Throughout this document, values are a machine-learned model's estimates of what the named functional would produce, not calculations or measurements. Some random noise has been added.

Turning to Cl on Se's site next to Cr on W's site in 2H-WSe2 (P63/mmc), the ML-estimated HSE06 binding energy (positive if they attract) (between neutral defects) amounts to 1.13 eV.
According to ML-estimated HSE06, the pair binding energy (neutral defects, positive means attraction) for the (Ru_i–Hf_i) defect complex in 3C-GaP equals 1.92 eV.
ML-estimated HSE06 puts the binding energy Eb (neutral defects, energy cost of separating the pair) for a vacancy of Ga next to F on As's site in CuAu-I ordered InGaAs2 (P-4m2, an ordered alloy) at 2.5 eV.
This section concerns hydrogen substituting for oxygen complexed with niobium substituting for cerium in ceria (CeO<sub>2</sub>), whose binding energy (positive if they attract) (between neutral defects) in ML-estimated HSE06 is about 2.15 eV.
System: a S–Hf defect pair (S<sub>O</sub>–Hf<sub>Zn</sub>) in GaInO<sub>4</sub>Zn (P2/m, no. 10, modeled as an ordered alloy); functional: ML-estimated HSE06; binding energy (positive if they attract) (between neutral defects): about -1.33 eV.
Q: What is the ML-estimated HSE06 pair stabilization energy (energy saved by combining two neutral defects into a neutral complex) for P on the Mo sublattice immediately neighbouring an adsorbed O atom in 1L-MoTe2? A: 0.96 eV.
For a H–Zn defect pair (H_i–Zn_i) in tetragonal strontium titanium trioxide (I4/mcm), the ML-estimated HSE06 complex binding energy (> 0 is attractive) for neutral pair from neutral constituents is 0.4 eV.
For a vacancy on the As sublattice adjacent to interstitial Mn in zinc-blende gallium arsenide (F-43m, no. 216), ML-estimated HSE06 gives the binding energy of the complex (neutral pair from neutral constituents, positive = bound) as 2.5 eV.
In this work, the binding energy E$_b$ (neutral pair from neutral constituents, energy released on pairing) for the V$_\text{Ti}$-Ga$_\text{Ti}$ associate in rutile titanium(IV) oxide (P4$_2$/mnm, #136) at the ML-estimated HSE06 level is about -0.9 eV.
Density functional theory with ML-estimated HSE06 puts the pair binding energy (positive = bound) for neutral pair from neutral constituents for an Ag interstitial neighboring a Se-on-O substitution in rutile TiO2 (P4_2/mnm) at 0.84 eV.
The ML-estimated HSE06 prediction for the binding energy (positive if they attract) (between neutral defects) of the (Cl_i + Co_In) complex in CuAu-I ordered In0.5Ga0.5As (an ordered alloy) is about 0.33 eV.
Within the ML-estimated HSE06 approximation, the E<sub>bind</sub> (neutral pair from neutral constituents, positive means attraction) for a pair made of arsenic at the fluorine position and an interstitial hydrogen atom in cubic calcium fluoride takes the value 5.5 eV.
Note on a defect pair of Ga at the Ti position and P at the O position in antiferrodistortive TiSrO₃: pair binding energy for neutral defects (isolated defects minus complex) with ML-estimated HSE06 is 1.0 eV.
For reference, the ML-estimated HSE06 binding energy (positive if they attract) (between neutral defects) for an oxygen vacancy next to a substitutional copper impurity at the zirconium site in ordered Hf₀.₅Zr₀.₅O₂ (Pc, an ordered alloy) is 5.7 eV.
